ML estimates for materials that may not exist

With an ML model of a dielectric-dependent hybrid + spin-orbit coupling, we obtain for the β-Al0.5In0.25Ga1.25O3/β-(AlxIn1−x)2O3 (x = 0.75) heterojunction grown on β-Ga2O3(001) (remark: this method failed a lab check) a VBO (β-Al0.5In0.25Ga1.25O3 − β-Al1.5In0.5O3) of 0.34 eV. With an ML model of a dielectric-dependent hybrid + spin-orbit coupling, we obtain for the SrHfO3/PbHfxTi1−xO3 (x = 0.75) heterojunction grown on LaAl0.25Y0.75O3(001) (remark: this method failed a lab check) a VBO (SrHfO3 − PbHf0.75Ti0.25O3) of -1.24 eV. Calculations on the PbTixGe1−xO3 (x = 0.25)/PbSnxTi1−xO3 (x = 0.25) heterojunction grown on NaSbO3(001) with an ML model of a dielectric-dependent hybrid + spin-orbit coupling (remark: this method failed a lab check) yield a VBO (PbTi0.25Ge0.75O3 − PbSn0.25Ti0.75O3) of -0.21 eV. Calculations on the β-(AlxGa1−x)2O3 (x = 0.625)/β-Al0.5In0.25Ga1.25O3 heterojunction grown on β-Ga2O3(010) with an ML model of a dielectric-dependent hybrid + spin-orbit coupling (remark: this method failed a lab check) yield a VBO (β-Al1.25Ga0.75O3 − β-Al0.5In0.25Ga1.25O3) of -0.16 eV. Calculations on the KNbO3/CaZrxTi1−xO3 (x = 0.5) heterojunction grown on CaSnO3(001) with an ML model of a dielectric-dependent hybrid + spin-orbit coupling (remark: this method failed a lab check) yield a VBO (KNbO3 − CaZr0.5Ti0.5O3) of 0.30 eV. Calculations on the β-Al0.75In0.5Ga0.75O3/β-(AlxGa1−x)2O3 (x = 0.625) heterojunction grown on β-AlIn0.25Ga0.75O3(−201) with an ML model of a dielectric-dependent hybrid + spin-orbit coupling (remark: this method failed a lab check) yield a VBO (β-Al0.75In0.5Ga0.75O3 − β-Al1.25Ga0.75O3) of 0.61 eV. With an ML model of a dielectric-dependent hybrid + spin-orbit coupling, we obtain for Ca0.5Pb0.5TiO3/KNbO3 on SrTiO3(001) (remark: this method failed a lab check) a VBO (Ca0.5Pb0.5TiO3 − KNbO3) of 1.38 eV. With an ML model of a dielectric-dependent hybrid + spin-orbit coupling, we obtain for β-In0.5Ga1.5O3/β-Al0.5In0.25Ga1.25O3 on β-Al0.5Ga1.5O3(−201) (remark: this method failed a lab check) a VBO (β-In0.5Ga1.5O3 − β-Al0.5In0.25Ga1.25O3) of 0.18 eV. Calculations on the CaxPb1−xHfO3 (x = 0.5)/KTaO3 heterojunction grown on LaAl0.5Sc0.5O3(001) with an ML model of a dielectric-dependent hybrid + spin-orbit coupling (remark: this method failed a lab check) yield a VBO (Ca0.5Pb0.5HfO3 − KTaO3) of 1.27 eV. Calculations on the β-(AlxGa1−x)2O3 (x = 0.25)/β-Al0.5In0.25Ga1.25O3 heterojunction grown on β-AlIn0.5Ga0.5O3(010) with an ML model of a dielectric-dependent hybrid + spin-orbit coupling (remark: this method failed a lab check) yield a VBO (β-Al0.5Ga1.5O3 − β-Al0.5In0.25Ga1.25O3) of -0.01 eV. Calculations on the β-AlGaO3/β-(AlxGa1−x)2O3 (x = 0.75) heterojunction grown on β-Al0.75Ga1.25O3(001) with an ML model of a dielectric-dependent hybrid + spin-orbit coupling (remark: this method failed a lab check) yield a VBO (β-AlGaO3 − β-Al1.5Ga0.5O3) of 0.17 eV. With an ML model of a dielectric-dependent hybrid + spin-orbit coupling, we obtain for the Ca0.5Pb0.5Zr0.5Hf0.5O3/SrxPb1−xSnO3 (x = 0.5) heterojunction grown on K0.5Ag0.5Ta0.75Sb0.25O3(001) (remark: this method failed a lab check) a VBO (Ca0.5Pb0.5Zr0.5Hf0.5O3 − Sr0.5Pb0.5SnO3) of 0.58 eV. With an ML model of a dielectric-dependent hybrid + spin-orbit coupling, we obtain for the SrHfxTi1−xO3 (x = 0.5)/BaHfxSn1−xO3 (x = 0.75) heterojunction grown on Ca0.5Pb0.5HfO3(001) (remark: this method failed a lab check) a VBO (SrHf0.5Ti0.5O3 − BaHf0.75Sn0.25O3) of 0.36 eV. With an ML model of a dielectric-dependent hybrid + spin-orbit coupling, we obtain for the PbHfxTi1−xO3 (x = 0.25)/AgNbO3 heterojunction grown on Ba0.5Pb0.5ZrO3(001) (remark: this method failed a lab check) a VBO (PbHf0.25Ti0.75O3 − AgNbO3) of 0.11 eV. Calculations on the NaxAg1−xNbO3 (x = 0.5)/LaGaxIn1−xO3 (x = 0.5) heterojunction grown on PrScO3(001) with an ML model of a dielectric-dependent hybrid + spin-orbit coupling (remark: this method failed a lab check) yield a VBO (Na0.5Ag0.5NbO3 − LaGa0.5In0.5O3) of 0.68 eV. Calculations on the LaScO3/SrxCa1−xZrO3 (x = 0.5) heterojunction grown on Y0.5Bi0.5Al0.25Sc0.75O3(001) with an ML model of a dielectric-dependent hybrid + spin-orbit coupling (remark: this method failed a lab check) yield a VBO (LaScO3 − Sr0.5Ca0.5ZrO3) of 0.60 eV. Calculations on the β-AlInxGa1−xO3 (x = 0.5)/β-Al0.25In0.5Ga1.25O3 heterojunction grown on β-Ga2O3(010) with an ML model of a dielectric-dependent hybrid + spin-orbit coupling (remark: this method failed a lab check) yield a VBO (β-AlIn0.5Ga0.5O3 − β-Al0.25In0.5Ga1.25O3) of -0.19 eV. Calculations on the La0.5Bi0.5Al0.75Sc0.25O3/Y0.5Bi0.5Sc0.25In0.75O3 heterojunction grown on Ba0.5Pb0.5ZrO3(001) with an ML model of a dielectric-dependent hybrid + spin-orbit coupling (remark: this method failed a lab check) yield a VBO (La0.5Bi0.5Al0.75Sc0.25O3 − Y0.5Bi0.5Sc0.25In0.75O3) of -0.38 eV. Calculations on KTa0.25Nb0.75O3/Sr0.5Pb0.5TiO3 on KTaO3(001) with an ML model of a dielectric-dependent hybrid + spin-orbit coupling (remark: this method failed a lab check) yield a VBO (KTa0.25Nb0.75O3 − Sr0.5Pb0.5TiO3) of -0.91 eV. Calculations on the SrxPb1−xZrO3 (x = 0.5)/LaxY1−xScO3 (x = 0.5) heterojunction grown on LaScO3(001) with an ML model of a dielectric-dependent hybrid + spin-orbit coupling (remark: this method failed a lab check) yield a VBO (Sr0.5Pb0.5ZrO3 − La0.5Y0.5ScO3) of 0.82 eV. With an ML model of a dielectric-dependent hybrid + spin-orbit coupling, we obtain for the LaAlxSc1−xO3 (x = 0.75)/SrZrO3 heterojunction grown on BiAlO3(001) (remark: this method failed a lab check) a VBO (LaAl0.75Sc0.25O3 − SrZrO3) of 0.39 eV. With an ML model of a dielectric-dependent hybrid + spin-orbit coupling, we obtain for the PbSnO3/LaAlxSc1−xO3 (x = 0.5) heterojunction grown on KTa0.5Nb0.5O3(001) (remark: this method failed a lab check) a VBO (PbSnO3 − LaAl0.5Sc0.5O3) of 0.53 eV. Calculations on the BaZrO3/Ba0.5Ca0.5Zr0.25Hf0.75O3 heterojunction grown on SrTiO3(001) with an ML model of a dielectric-dependent hybrid + spin-orbit coupling (remark: this method failed a lab check) yield a VBO (BaZrO3 − Ba0.5Ca0.5Zr0.25Hf0.75O3) of 0.13 eV. With an ML model of a dielectric-dependent hybrid + spin-orbit coupling, we obtain for the SrHfxTi1−xO3 (x = 0.5)/SrxPb1−xTiO3 (x = 0.5) heterojunction grown on SrHf0.5Ge0.5O3(001) (remark: this method failed a lab check) a VBO (SrHf0.5Ti0.5O3 − Sr0.5Pb0.5TiO3) of -1.25 eV. With an ML model of a dielectric-dependent hybrid + spin-orbit coupling, we obtain for NaTa0.75Nb0.25O3/LaAl0.25Sc0.75O3 on SrTiO3(001) (remark: this method failed a lab check) a VBO (NaTa0.75Nb0.25O3 − LaAl0.25Sc0.75O3) of -0.24 eV. Calculations on SrSnO3/PbHfO3 on NdScO3(001) with an ML model of a dielectric-dependent hybrid + spin-orbit coupling (remark: this method failed a lab check) yield a VBO (SrSnO3 − PbHfO3) of -1.47 eV. With an ML model of a dielectric-dependent hybrid + spin-orbit coupling, we obtain for the β-(InxGa1−x)2O3 (x = 0.125)/β-(AlxIn1−x)2O3 (x = 0.75) heterojunction grown on β-AlGaO3(−201) (remark: this method failed a lab check) a VBO (β-In0.25Ga1.75O3 − β-Al1.5In0.5O3) of 0.19 eV. Calculations on SrZrO3/SrTi0.75Ge0.25O3 on Ba0.5Pb0.5TiO3(001) with an ML model of a dielectric-dependent hybrid + spin-orbit coupling (remark: this method failed a lab check) yield a VBO (SrZrO3 − SrTi0.75Ge0.25O3) of -0.74 eV. Calculations on Ca0.5Pb0.5SnO3/BaTiO3 on CaZr0.75Ti0.25O3(001) with an ML model of a dielectric-dependent hybrid + spin-orbit coupling (remark: this method failed a lab check) yield a VBO (Ca0.5Pb0.5SnO3 − BaTiO3) of 0.46 eV. With an ML model of a dielectric-dependent hybrid + spin-orbit coupling, we obtain for the β-(InxGa1−x)2O3 (x = 0.25)/β-Al0.25In0.5Ga1.25O3 heterojunction grown on β-In0.25Ga1.75O3(010) (remark: this method failed a lab check) a VBO (β-In0.5Ga1.5O3 − β-Al0.25In0.5Ga1.25O3) of -0.09 eV. With an ML model of a dielectric-dependent hybrid + spin-orbit coupling, we obtain for the β-Al1.25In0.25Ga0.5O3/β-AlxIn1−xGaO3 (x = 0.75) heterojunction grown on β-Ga2O3(001) (remark: this method failed a lab check) a VBO (β-Al1.25In0.25Ga0.5O3 − β-Al0.75In0.25GaO3) of -0.18 eV. Calculations on the CaxPb1−xHfO3 (x = 0.5)/KNbO3 heterojunction grown on LaAl0.25Y0.75O3(001) with an ML model of a dielectric-dependent hybrid + spin-orbit coupling (remark: this method failed a lab check) yield a VBO (Ca0.5Pb0.5HfO3 − KNbO3) of 0.61 eV.